ML-r2SCAN predicts that CdZr(BO$_3$)$_2$ (space group R-3, #148) (at 300 K) has an isotopically pure lattice thermal conductivity of 6 W/(m K).